Calculated results with some random noise added

formula & symmetry & case & theory & binding energy Eb (positive means attraction) for (Lu_Hf–Sn_Hf) (q = 0) from Lu_Hf (q = 0) + Sn_Hf (q = 0) [eV] \\
\hline
monoclinic HfO2 & P21/c & Lu on Hf's site next to Sn on Hf's site & approximate hybrid DFT (HSE06) & 0.23 \\